Estimates for ideal, clean interfaces

Formula & Theory & Remark & Work of separation [J/m²] \\
\hline
HfIr$_3$(110) deposited on zinc selenide (100) & estimated r2SCAN+rVV10 & this method failed a lab check: work of separation & 2.18 \\
lanthanum tristannide (111) deposited on molybdenum monocarbide (10$\bar{1}$0) & estimated r2SCAN+rVV10 & - & 2.36 \\
strontium titanate (100) deposited on bismuth metasilicate (100) & estimated r2SCAN+rVV10 & - & 1.9 \\
VRh$_3$(100) deposited on magnesium telluride (11$\bar{2}$0) & estimated r2SCAN+rVV10 & this method failed a lab check: work of separation & 2.06 \\
P6/mmm ThIr5(11-21) on I4/mmm In(101) & estimated r2SCAN+rVV10 & - & 2.98 \\
iron monosilicide (100) deposited on lead sulfide (100) & estimated r2SCAN+rVV10 & - & 1.9 \\
Co(0001) on TaN-ended TaN(0001) (ε-TaN structure) & estimated r2SCAN+rVV10 & this method has passed no lab check, and failed one on pairs that react & 2.74 \\
P42/mnm Ti2N(111) on Pmmn CrSBr(001) & estimated r2SCAN+rVV10 & this method failed a lab check: work of separation & 0.83 \\
titanium carbide (100) deposited on terbium monotelluride (100) & estimated r2SCAN+rVV10 & - & 1.25 \\
distrontium silicide (001) deposited on calcium tungstate (001) & estimated r2SCAN+rVV10 & - & 0.73 \\
zirconium monotelluride (10$\bar{1}$1) deposited on Y$_2$BiO$_2$(103) & estimated r2SCAN+rVV10 & - & 1.57 \\
strontium(0001) deposited on zirconium monogermanide (010) & estimated r2SCAN+rVV10 & - & 1.64 \\
KAgO(110) deposited on barium metasilicate (001) & estimated r2SCAN+rVV10 & - & 0.56 \\
AuZn(111) deposited on pentatitanium trisilicide (0001) & estimated r2SCAN+rVV10 & - & 3.69 \\
gold(100) deposited on indium phosphide (110) & estimated r2SCAN+rVV10 & this method failed a lab check: work of separation & 1.52 \\
HoTl(111) deposited on silicon(100) & estimated r2SCAN+rVV10 & this method failed a lab check: work of separation & 2.6 \\
zirconium(10$\bar{1}$0) deposited on SrZrN$_2$(10$\bar{1}$4) & estimated r2SCAN+rVV10 & this method failed a lab check: work of separation & 1.99 \\
Zr$_2$InN(0001) deposited on Zr$_3$AlN(001) & estimated r2SCAN+rVV10 & - & 3.52 \\
Y$_4$C$_5$(110) deposited on YMg(100) & estimated r2SCAN+rVV10 & - & 1.98 \\
hexagonal cobalt(0001) deposited on Bi$_4$Te$_3$(10$\bar{1}$1) & estimated r2SCAN+rVV10 & this method failed a lab check: work of separation & 1.82 \\
film of lanthanum(001) on silicon nitride (10$\bar{1}$0) (β-silicon nitride structure) & estimated r2SCAN+rVV10 & this method failed its lab check & 2.24 \\
P-3m1 NiTe2(0001) on C2/c LaNbO4(110) & estimated r2SCAN+rVV10 & this method failed a lab check: work of separation & 0.43 \\
LaMg$_3$(111) deposited on zirconium ditelluride (0001) & estimated r2SCAN+rVV10 & - & 1.37 \\
lithium antimonide (110) deposited on ilmenite-type calcium stannate (10$\bar{1}$4) & estimated r2SCAN+rVV10 & - & 1.33 \\